# Learned estimates of DFT results for known or invented materials (not first-principles results)

At the ML-r2SCAN level, cubic Ag₄Be₃(PO₄)₃Br [P-43n] (T/K = 300) shows a median mean free path (MFP) of heat-conducting phonons of 19.0 nm. At the ML-r2SCAN+rVV10 level, SnSb2Te4 [R-3m] (at 300 K) shows a median mean free path (MFP) of heat-conducting phonons of 8.5 nm. At the ML-r2SCAN level, tetragonal BaCaZn₂F₈ [I-4] (T/K = 300) shows a median mean free path (MFP) of heat-conducting phonons of 5.0 nm. According to ML-r2SCAN, orthorhombic C₇H₇N₃O₃ [Pmn2₁] (T/K = 300) has a median mean free path (MFP) of heat-conducting phonons of 8.8 nm. At the ML-r2SCAN+U level, monoclinic NiW₂Si₄O₁₂ [C2] (T/K = 300) shows a median mean free path (MFP) of heat-conducting phonons of 54 nm. According to ML-r2SCAN, monoclinic Ca₂AlNbO₆ [C2/m] (T/K = 300) has a median mean free path (MFP) of heat-conducting phonons of 7.7 nm. At the ML-r2SCAN+U level, ZnPtGe2O6 [C2/c] (at 300 K) shows a median mean free path (MFP) of heat-conducting phonons of 26.6 nm. According to ML-r2SCAN+rVV10, orthorhombic Rb₂MnSe₂ [Ibam] (T/K = 300) has a median mean free path (MFP) of heat-conducting phonons of 13.1 nm.